Estimated by a model fitted to DFT

We ran ML-HSE06 on a nearest-neighbor pair of a niobium atom occupying an aluminum site and gallium replacing an aluminum atom in α-Al2O3 (remark: shallow levels aren't counted) and found that its ε(-2/-3) − E_V is 7.88 eV.
When a chromium interstitial beside substitutional lithium on the hafnium sublattice in monoclinic HfO2 is calculated with estimated HSE06, the binding energy (positive if they attract) (Li_Hf(-3) + Cr_i(+3) → Li_Hf–Cr_i(0)) is 3.86 eV.
When zirconium in place of one silicon atom beside hafnium on the silicon site in β-Si3N4 in P63/m is calculated with ML-predicted HSE06 (remark: shallow levels aren't counted), the +1/0 level, VBM-referenced is 0.04 eV.
When a nearest-neighbor pair of an extra, interstitial Mn atom and C at a Ge site in diamond-cubic Ge in Fd-3m is calculated with estimated HSE06, the binding energy of the pair in charge state +2 is 0.12 eV.
When Ca on Sn's site next to Ga on Sn's site in rutile SnO2 in P42/mnm is calculated with ML-HSE06, the energy lowering upon pairing, Ca_Sn(0) + Ga_Sn(-1) → Ca_Sn–Ga_Sn(-1) is 0.83 eV.
When interstitial vanadium paired with aluminum substituting for silicon in 4H-SiC is calculated with ML-estimated DFT-HSE06, the pairing energy (positive = bound) for EF at the VBM is 1.69 eV.
We ran ML-predicted HSE06 on the nearest-neighbour pair of an extra Ce atom between lattice sites and substitutional Al on the Ce site in fluorite CeO2 (remark: shallow levels aren't counted) and found that its E(+2/+1) − E_VBM is 3.15 eV.
We ran estimated HSE06 on a single Be interstitial in the first coordination shell of a single Zn atom replacing Y in bixbyite Y2O3 and found that its neutral-state association energy is 4.32 eV.
We ran estimated r2SCAN on Hf on interstitial sites in the +2 charge state in In2O3 in Ia-3 (bixbyite) and found that its diffusion barrier is 1.89 eV.
When mobile interstitial Cl, q = +3 in ZnS (zinc-blende) is calculated with ML-r2SCAN, the migration energy is 1.34 eV.
We ran ML-HSE06 on the Zn_Mg-Cu_i complex in rock-salt MgO and found that its equilibrium binding energy at mid-gap is 0.39 eV.
When the Ge_Zr-Na_i complex in monoclinic ZrO2 is calculated with ML-predicted HSE06 (remark: shallow levels aren't counted), the +1/-1 charge-state transition energy above the VBM is 3.56 eV.